Estimates, from a fitted model

ML-estimated formation enthalpy [eV/atom]:
Ge4HgK2O12Ti = -2.04
Br3CuRb (Pnma) = -1.14
Pd5Sb3 = -0.51
Ge2H2O3 = -1.19
Ce2Mn3 = -0.14
H4NO8S2Sc = -1.60
In2NiO4 = -1.71
strontium fluorotitanate (R-3m) = -3.85
Cl2IN2Na (Cmcm) = -0.50
Te0.91S0.09 (P3121) = -0.01
Br3Cl8Sb = -0.47
sodium dysprosium double tungstate = -2.68
CeOs2 = -0.26
F5YZn = -3.64
F2OOs = -1.43
F6MnV = -2.99
Co3Mg16Sm4 = -0.12
CaMg = -0.11
BrPr3Se8Sn2 = -1.42
Ba3S9Ta2 = -1.68
Na3InO3 = -1.71
SrLiN = -0.60
AuSi = -0.05
ClF2KO2 = -1.07